These calculated values have been blurred a little, so none is exact.

When gold diffusing interstitially in rhombohedral LaAlO3 (#167, q = -1) is treated with approximate r2SCAN meta-GGA, the migration barrier in the (1 -1 2) plane is 1.03 eV.
Note that the approximate r²SCAN+rVV10 with HSE06 band edges valence band offset (MoSTe relative to PtTeS) for PtTeS on MoSTe (remark: unreliable, as it has next to no gap; this method failed a lab check: barrier for holes) is about 0.8 eV.
The binding energy E_b for n-type limit, E_F = E_c (positive means attraction) obtained with approximate HSE06 hybrid DFT for Sb on Ge's site next to Si on Ge's site in rutile GeO2 (P42/mnm) is about 0.09 eV.
Applied to selenium occupying the germanium site at the interface of GaAs grown on (001)-oriented germanium (1.55×10¹⁴ per cm²), approximate HSE06 hybrid DFT gives the segregation energy relative to bulk germanium as -0.42 eV.
